{"formula": "amorphous In52B38K10 oxide", "xc": "ML-r²SCAN", "remark": "a learned potential made the glass", "static k value": 10.7}
{"formula": "amorphous Si51N49 oxynitride with 28% N", "xc": "ML-r²SCAN", "remark": "a learned potential made the glass", "static k value": 6.60}
{"formula": "non-crystalline Te0.37Sb0.31S0.21Se0.11", "xc": "ML-r²SCAN", "remark": "a learned potential made the glass", "static k value": 35.2}
{"formula": "non-crystalline Al0.45Hf0.45Si0.1O1.78", "xc": "ML-r²SCAN", "remark": "a learned potential made the glass", "static k value": 12.5}
{"formula": "amorphous As48Ga27Ge25 oxide", "xc": "ML-r²SCAN", "remark": "a learned potential made the glass", "static k value": 7.8}
{"formula": "non-crystalline silicon barium oxynitride (Si0.67Ba0.33O1.194N0.317)", "xc": "ML-r²SCAN", "remark": "a learned potential made the glass", "static k value": 9.4}
{"formula": "amorphous Zr70N30 oxide", "xc": "ML-r²SCAN", "remark": "a learned potential made the glass", "static k value": 20.6}
{"formula": "non-crystalline In0.61Hf0.17Si0.12Ga0.1O1.65", "xc": "ML-r²SCAN", "remark": "a learned potential made the glass", "static k value": 14.7}
{"formula": "non-crystalline Sc0.54Ti0.27Si0.16La0.03O1.71", "xc": "ML-r²SCAN", "remark": "a learned potential made the glass", "static k value": 18.5}
{"formula": "non-crystalline Hf0.45Ta0.24Al0.18Zr0.13O2.03", "xc": "ML-r²SCAN", "remark": "a learned potential made the glass", "static k value": 17.8}
{"formula": "non-crystalline As0.4Se0.24Te0.23Si0.13", "xc": "ML-r²SCAN", "remark": "a learned potential made the glass", "static k value": 12.2}
{"formula": "amorphous Ge45Sb23Se32", "xc": "ML-r²SCAN", "remark": "a learned potential made the glass", "static k value": 26.0}
{"formula": "non-crystalline In0.6Zn0.17Sn0.15Ga0.08O1.49", "xc": "ML-r²SCAN", "remark": "a learned potential made the glass", "static k value": 15.4}
{"formula": "non-crystalline Al0.37Na0.36Si0.27O1.28", "xc": "ML-r²SCAN", "remark": "a learned potential made the glass", "static k value": 6.43}
{"formula": "amorphous Ge14Se67Te19", "xc": "ML-r²SCAN", "remark": "a learned potential made the glass", "static k value": 12.2}
{"formula": "non-crystalline La0.44Sc0.37Al0.19Ox", "xc": "ML-r²SCAN", "remark": "a learned potential made the glass", "static k value": 20.8}